compound  theory  remark  result
In0.5Al0.1875Ga0.3125As–AlAsSb (Sb fraction 0.5625) heterointerface on a (001) GaP0.25Sb0.75 substrate  ML-HSE06 with spin–orbit coupling  this method failed a lab check  valence band offset (In0.5Al0.1875Ga0.3125As relative to AlAs0.4375Sb0.5625) -0.1 eV
Hg0.6875Zn0.3125S0.0625Te0.9375–CdS0.125Se0.125Te0.75 heterointerface on a (110) CdTe substrate  ML-HSE06 with spin–orbit coupling  this method failed a lab check  valence band offset (Hg0.6875Zn0.3125S0.0625Te0.9375 relative to CdS0.125Se0.125Te0.75) 0.4 eV
GaAs0.625Sb0.375/In0.4375Ga0.5625As0.5625P0.4375 on InP(001)  ML-HSE06 with spin–orbit coupling  this method failed a lab check  valence band offset (GaAs0.625Sb0.375 relative to In0.4375Ga0.5625As0.5625P0.4375) 0.4 eV
AlSb–Al0.75Ga0.25P0.3125Sb0.6875 heterointerface on a (001) InAs0.625Sb0.375 substrate  ML-HSE06 with spin–orbit coupling  this method failed a lab check  valence band offset (AlSb relative to Al0.75Ga0.25P0.3125Sb0.6875) -0.1 eV
SiGe (Ge fraction 0.5)–Si0.21875Ge0.75Sn0.03125 heterointerface on a (110) GaAs substrate  ML-HSE06 with spin–orbit coupling  this method failed a lab check  valence band offset (Si0.5Ge0.5 relative to Si0.21875Ge0.75Sn0.03125) -0.2 eV
GaAsP (P fraction 0.25)–AlP heterointerface on a (001) GaP substrate  ML-HSE06 with spin–orbit coupling  this method failed a lab check  valence band offset (GaAs0.75P0.25 relative to AlP) 1.2 eV
SiGe (Ge fraction 0.46875)–GaAs heterointerface on a (110) GaAs substrate  ML-HSE06 with spin–orbit coupling  this method failed a lab check  valence band offset (Si0.53125Ge0.46875 relative to GaAs) 0.2 eV
AlGaSb (Al fraction 0.9375)–GaSb heterointerface on a (001) AlSb substrate  ML-HSE06 with spin–orbit coupling  this method failed a lab check  valence band offset (Al0.9375Ga0.0625Sb relative to GaSb) -0.5 eV
SiGe (Ge fraction 0.09375)–SiGe (Ge fraction 0.21875) heterointerface on a (001) GaAs substrate  ML-HSE06 with spin–orbit coupling  this method failed a lab check  valence band offset (Si0.90625Ge0.09375 relative to Si0.78125Ge0.21875) -0.1 eV
In0.4375Ga0.5625As0.9375P0.0625–In0.625Al0.3125Ga0.0625As heterointerface on a (001) InP substrate  ML-HSE06 with spin–orbit coupling  this method failed a lab check  valence band offset (In0.4375Ga0.5625As0.9375P0.0625 relative to In0.625Al0.3125Ga0.0625As) 0.1 eV
SiGe (Ge fraction 0.34375)–AlAsSb (Sb fraction 0.4375) heterointerface on a (110) Si0.25Ge0.75 substrate  ML-HSE06 with spin–orbit coupling  this method failed a lab check  valence band offset (Si0.65625Ge0.34375 relative to AlAs0.5625Sb0.4375) -0.1 eV
In0.25Ga0.75As0.5625P0.4375–AlGaAs (Al fraction 0.625) heterointerface on a (001) Si0.5Ge0.5 substrate  ML-HSE06 with spin–orbit coupling  this method failed a lab check  valence band offset (In0.25Ga0.75As0.5625P0.4375 relative to Al0.625Ga0.375As) 0.2 eV